At the ML-HSE06+SOC level, In0.1875Ga0.8125Sb/In0.3125Al0.1875Ga0.5As on GaSb(001) (remark: this method failed a lab check) shows a hole barrier from the first layer into the second of 0.50 eV.